Estimates for ideal, clean interfaces

MoN(10-10) [P63mc] grown on Ni3Se2(11-20) [R32] by surrogate r²SCAN+rVV10 -> work of separation (WoS) 3.24 J/m2
NdZn(100) [Pm-3m] grown on Sr(0001) [P63/mmc] by surrogate r²SCAN+rVV10 -> work of separation (WoS) 1.46 J/m2
Au(001) in contact with SrO-terminated SrTiO3(001) by surrogate r²SCAN+rVV10 (remark: this method failed a lab check: a work of adhesion's change between two substrates) -> interfacial cleavage energy 0.85 J/m2
Ti8C5(01-12) [R-3m] grown on Mo(100) [Im-3m] by surrogate r²SCAN+rVV10 -> work of separation (WoS) 5.74 J/m2
MoTe2(0001) [P63/mmc] grown on CdZnTe2(112) [P-4m2] [zincblende (110)] by surrogate r²SCAN+rVV10 -> work of separation (WoS) 0.23 J/m2
LaZn(111) [Pm-3m] grown on NdGaO3(110) [Pnma] by surrogate r²SCAN+rVV10 (remark: this method failed a lab check: work of separation) -> work of separation (WoS) 2.17 J/m2
InTe(100) [Fm-3m] grown on Ba2OTe(001) [P4/nmm] by surrogate r²SCAN+rVV10 (remark: this method failed a lab check: work of separation) -> work of separation (WoS) 0.44 J/m2
PtGe2(010) [Pnnm] grown on CoAl2O4(100) [Fd-3m] by surrogate r²SCAN+rVV10 (remark: this method failed a lab check: work of separation) -> work of separation (WoS) 1.7 J/m2
Pm-3m LaSn3(110) on P42/nmc Nb4O5(100) by surrogate r²SCAN+rVV10 -> work of separation (WoS) 3.02 J/m2
Fm-3m LiI(110) on R-3m TlSbTe2(01-12) by surrogate r²SCAN+rVV10 -> work of separation (WoS) 0.26 J/m2
NbN(10-10) [P-6m2] grown on TmAu(111) [Pm-3m] by surrogate r²SCAN+rVV10 -> work of separation (WoS) 2.49 J/m2
ScSe(100) [Fm-3m] grown on Mn2Au(001) [I4/mmm] by surrogate r²SCAN+rVV10 -> work of separation (WoS) 1.59 J/m2
BaAg5(11-21) [P6/mmm] grown on YPt2(110) [Fd-3m] by surrogate r²SCAN+rVV10 -> work of separation (WoS) 2.26 J/m2
YP(100) [Fm-3m] grown on CaI2(0001) [P-3m1] by surrogate r²SCAN+rVV10 (remark: this method failed a lab check: work of separation) -> work of separation (WoS) 0.26 J/m2
Fm-3m NiSi2(111) on F-43m TbNiSb(100) by surrogate r²SCAN+rVV10 (remark: this method failed a lab check: work of separation) -> work of separation (WoS) 2.02 J/m2
Ag(100) [Fm-3m] grown on Ni3Si(111) [Pm-3m] by surrogate r²SCAN+rVV10 -> work of separation (WoS) 2.67 J/m2